At the ML-r²SCAN+rVV10 level, amorphous P6Te48Se46 (remark: a learned potential made the glass) shows a formation energy of 0.1 eV/atom.

According to ML-r²SCAN+rVV10, melt-quenched amorphous SiBON (34.2 at.% Si, 8.6 at.% B, 9.2 at.% O and 48.1 at.% N) (remark: a learned potential made the glass) has a formation energy of -1.3 eV/atom.

At the ML-r²SCAN+rVV10 level, amorphous Sn40Zn35Mg25 oxide (remark: a learned potential made the glass) shows a formation energy of -1.9 eV/atom.

According to ML-r²SCAN+rVV10, amorphous Co41H41Ir18 at 1.966 g/cm³ (remark: a learned potential made the glass) has a formation energy of 0.2 eV/atom.